Task: estimate the ML-r2SCAN+rVV10 result for monoclinic Tl$_2$GeTe$_3$ in P2$_1$/c, No. 14.
Answer: conduction-band effective mass 0.44 m_e

Q: What does ML-r2SCAN give for monoclinic bismuth titanium oxide Bi$_4$Ti$_3$O$_{12}$ in C2/m, No. 12?
A: The conduction-band effective mass is 1.39 m_e.

Task: estimate the ML-r2SCAN+rVV10 result for triclinic francium cesium indium bromide Fr$_2$CsInBr$_6$ in P1, No. 1.
Answer: conduction-band effective mass 0.75 m_e

Q: What does ML-r2SCAN give for Gd3ScO6 in R-3?
A: The conduction-band effective mass is 0.82 m_e.

Task: estimate the ML-HSE06 with spin-orbit coupling where it matters, over all directions result for triclinic AgLu$_2$I$_6$Cl in P$\bar{1}$, No. 2.
Answer: conduction-band effective mass 0.95 m_e

Q: What does ML-r2SCAN+rVV10 give for triclinic B$_{22}$H$_{42}$Br$_4$NiO$_6$ in P$\bar{1}$, No. 2?
A: The conduction-band effective mass is 21.7 m_e.

Q: What does ML-r2SCAN+rVV10 give for C12H9Cl2N3O4 in P-1?
A: The conduction-band effective mass is 8.7 m_e.

Task: estimate the ML-r2SCAN+rVV10 result for triclinic C$_{13}$H$_{12}$Br$_2$La$_2$OZn in P$\bar{1}$, No. 2.
Answer: conduction-band effective mass 10.3 m_e

Task: estimate the ML-r2SCAN+rVV10 result for triclinic C$_{10}$H$_{16}$BrN$_2$S$_4$As in P$\bar{1}$, No. 2.
Answer: conduction-band effective mass 4.2 m_e

Task: estimate the ML-r2SCAN result for monoclinic CsP$_2$IO$_8$ in C2/m, No. 12.
Answer: conduction-band effective mass 1.20 m_e

Q: What does ML-r2SCAN give for orthorhombic strontium tin vanadium sulfide Sr$_2$SnVS$_5$ in Cmc2$_1$, No. 36?
A: The conduction-band effective mass is 0.91 m_e.

Task: estimate the ML-r2SCAN result for Sr2AgCrO3S in C2/c, no. 15.
Answer: conduction-band effective mass 1.75 m_e